* Al2O3 (space group R-3c), Ti on Al's site: ML-r²SCAN with HSE06 band edges (remark: further charges may be stable) (+/0) level relative to the valence band maximum 4.35 eV
* CO₃Zn (space group R3̄c), interstitial H (Hᵢ): ML-DFT-HSE06 (remark: further charges may be stable) (+/0) level relative to the valence band maximum 3.74 eV
* FeO₄V (space group I4₁/amd), Zr-for-Fe substitution (Zr_Fe): ML-DFT-HSE06 (remark: further charges may be stable) (+/0) level relative to the valence band maximum 2.85 eV
* MgTe (space group F-43m), Sc on Mg's site: ML-r²SCAN+rVV10 with HSE06 band edges (remark: further charges may be stable) (+/0) level relative to the valence band maximum 2.45 eV
* GaO₄Sb (space group C2/m), O self-interstitial (Oᵢ): ML-r²SCAN with HSE06 band edges (remark: further charges may be stable) (+/0) level relative to the valence band maximum 1.68 eV
* La4Ti3O12 (space group P1), Zr on Ti's site: ML-DFT-HSE06 (remark: further charges may be stable) (+/0) level relative to the valence band maximum 0.63 eV
* Zn4V2O9 (space group P21), F on O's site: ML-DFT-HSE06 (remark: further charges may be stable) (+/0) level relative to the valence band maximum 2.64 eV
* Zn2SnSiP4 (space group I-4), Sb on Sn's site: ML-r²SCAN with HSE06 band edges (remark: further charges may be stable) (+/0) level relative to the valence band maximum 1.48 eV